Surrogate-model predictions for materials that may not exist (not first-principles results).

Crystal  Symmetry  Theory  Estimated least direct gap slope with log volume [eV]
cubic O1 P2 Ra4  P-43m  ML-r2SCAN+rVV10  -0.43